Surrogate-model predictions

{"formula": "monoclinic zirconium(IV) oxide", "case": "Ge–Si complex (Ge_Zr–Si_Zr)", "xc": "ML-estimated HSE06", "pairing energy for Ge_Zr²⁻ + Si_Zr⁰ ⇌ (Ge_Zr–Si_Zr)²⁻ (energy released on pairing) [eV]": 0.57}
{"formula": "monoclinic gallium sesquioxide", "case": "Ba–Sn complex (Ba_Ga–Sn_Ga)", "xc": "ML-predicted HSE06", "pairing energy for neutral defects (energy released on pairing) [eV]": 3.34}
{"formula": "rhombohedral lanthanum aluminium oxide", "case": "Al–Ti complex (Al_La–Ti_La)", "xc": "ML-predicted HSE06", "pairing energy for Al_La⁰ + Ti_La⁺ ⇌ (Al_La–Ti_La)⁺ (energy released on pairing) [eV]": 0.31}
{"formula": "wurtzite AlN", "sg": "P63mc", "case": "Te on N's site next to interstitial H", "xc": "ML-predicted HSE06", "pairing energy for Fermi energy at mid-gap (energy released on pairing) [eV]": 0.21}
{"formula": "alpha-quartz SiO2", "sg": "P3221", "case": "Nb on Si's site next to interstitial H", "xc": "surrogate HSE06", "pairing energy for Nb_Si⁰ + Hᵢ⁰ ⇌ (Nb_Si–Hᵢ)⁰ (energy released on pairing) [eV]": 2.48}
{"formula": "ordered Hf₀.₅Zr₀.₅O₂", "sg": "#7", "case": "K–Mg complex (K_Hf–Mg_Hf), modeled as an ordered alloy", "xc": "surrogate HSE06", "pairing energy for K_Hf³⁻ + Mg_Hf²⁻ ⇌ (K_Hf–Mg_Hf)⁵⁻ (energy released on pairing) [eV]": -0.6}
{"formula": "monoclinic hafnium(IV) oxide", "sg": "#14", "case": "Br–Hf complex (Br_O–Hfᵢ)", "xc": "ML-HSE06", "pairing energy for neutral defects (energy released on pairing) [eV]": 0.81}
{"formula": "wurtzite GaN", "sg": "P63mc", "case": "Mn on Ga's site next to P on N's site", "xc": "ML-estimated HSE06", "pairing energy for Mn_Ga⁰ + P_N⁰ ⇌ (Mn_Ga–P_N)⁰ (energy released on pairing) [eV]": 0.64}
{"formula": "θ-Al2O3", "sg": "C2/m", "case": "Ca on Al's site next to interstitial Al", "xc": "surrogate HSE06", "pairing energy for Ca_Al⁻ + Alᵢ⁺ ⇌ (Ca_Al–Alᵢ)⁰ (energy released on pairing) [eV]": 1}